Surrogate-model predictions

[ML-predicted r2SCAN+rVV10] ScTe (10-10) on a V₃B₄ (110) substrate: work of separation = 1.44 J/m²
[ML-predicted r2SCAN+rVV10] Mg (10-10) on an InSe (0001) [P6₃/mmc] substrate (remark: this method failed a lab check: work of separation): work of separation = 0.39 J/m²
[ML-predicted r2SCAN+rVV10] Pt₃Te₄ (0001) on a Na (100) substrate: work of separation = 0.92 J/m²
[ML-predicted r2SCAN+rVV10] interface between CuPd (110) and B-terminated HfB₂ (0001) (remark: this method has passed no lab check, and failed one on pairs that react): work of separation = 4.11 J/m²
[ML-predicted r2SCAN+rVV10] R32 Ni3S2(21-31) on P63/mmc Mg(10-11): work of separation = 1.54 J/m²
[ML-predicted r2SCAN+rVV10] PdHg (101) on a Ba₂ZrO₄ (001) substrate (remark: this method failed a lab check: work of separation): work of separation = 0.65 J/m²
[ML-predicted r2SCAN+rVV10] Zr (0001) on a SrGa₄ (101) substrate: work of separation = 2.85 J/m²
[ML-predicted r2SCAN+rVV10] P63/m Ti3Se4(10-10) on Pnma Sr3SiO(100) (remark: this method failed a lab check: work of separation): work of separation = 1.26 J/m²
[ML-predicted r2SCAN+rVV10] Zr₂Ni (110) on a Co₂AlSi₂ (0001) substrate: work of separation = 4 J/m²
[ML-predicted r2SCAN+rVV10] Cu₃Al (021) on an Au (110) substrate: work of separation = 3.12 J/m²
[ML-predicted r2SCAN+rVV10] Li (110) on a NiB (010) substrate: work of separation = 2.4 J/m²
[ML-predicted r2SCAN+rVV10] V (100) on a RbLuS₂ (0001) substrate (remark: this method failed a lab check: work of separation): work of separation = 0.28 J/m²
[ML-predicted r2SCAN+rVV10] Co₂MnSi (111) on a SnO₂ (100) substrate (remark: this method failed a lab check: work of separation): work of separation = 2.29 J/m²
[ML-predicted r2SCAN+rVV10] TmTl (111) on a BaHBr (001) substrate (remark: this method failed a lab check: work of separation): work of separation = 0.61 J/m²
[ML-predicted r2SCAN+rVV10] Pt₃Ge₂ (100) on a Fe (110) substrate: work of separation = 3.74 J/m²
[ML-predicted r2SCAN+rVV10] Pm-3m LaPd3(100) on Ccce AuSn4(010): work of separation = 2.69 J/m²